According to ML-r2SCAN+rVV10, a film of cubic La2Hf2O7 (110) on matlockite-type BaHBr (001) (remark: this method failed a lab check) has an interfacial work of separation of 0.29 J/m2.

At the ML-r²SCAN level, orthorhombic ordered Sr0.5Ca1.5Ge (space group No. 26) shows an ε(0) of 25.2.